AlReCl7 (Pc, monoclinic) by ML-r2SCAN+rVV10 -> formation energy -1.3 eV/atom